* α-Mg3Sb2(0001)/orthorhombic InI(111) heterojunction: ML-r2SCAN+rVV10 with HSE06 band edges conduction-band edge of Mg3Sb2 above that of InI -0.1 eV
* RbBa2Fe2OsO8 in P2_1/c: ML-r2SCAN average volume per atom 14 Å³ per atom
* scandium telluride Sc2Te in P4/nmm: ML-r2SCAN+rVV10 ρλ 24 ×10⁻¹⁶ Ω m²
* ScOGe2 in Immm: ML-r2SCAN visible transmittance T_vis at a film thickness of 10 nm 24 %
* Ba2GdSbO6 in I4/m: ML-r2SCAN shifted to the HSE06 gap theoretical maximum power conversion efficiency of a 0.5 μm thick solar cell from direct absorption 0 %
* Ba-Cu-Au compound Ba4Cu3Au in Pmm2: ML-r2SCAN absorptive part of the interband relative permittivity at 1.5 eV 17
* Ni-Au-Bi compound Ni6AuBi2 in P-3m1: ML-r2SCAN maximum Drude plasma frequency 3.7 eV
* Ba15As12N8 in P-4m2: ML-r2SCAN DOS(E_F) 0.23 per eV per atom
* lithium gallium aluminum germanide Li2GaAlGe2 in P-4m2: ML-r2SCAN cohesion energy 3.2 eV atom⁻¹
* Mg-Sc-Ag compound Mg10Sc9Ag5 in I2_12_12_1: ML-r2SCAN visible transmittance T_vis at a film thickness of 10 nm 32 %
* ScNbO4 in Pnc2: ML-r2SCAN inverse volume compressibility 171 GPa
* Y-Pd-Au compound Y6Pd2Au in P-31m: ML-r2SCAN+rVV10 absorptive part of the interband relative permittivity at 0.75 eV 44